{"formula": "B6O13Pd4", "sg": "I-43m", "xc": "ML-r2SCAN+U", "heat of formation [eV/atom]": -1.9}
{"formula": "W15Mo16Mn", "sg": "F-43m", "xc": "ML-r2SCAN", "heat of formation [eV/atom]": 0.0}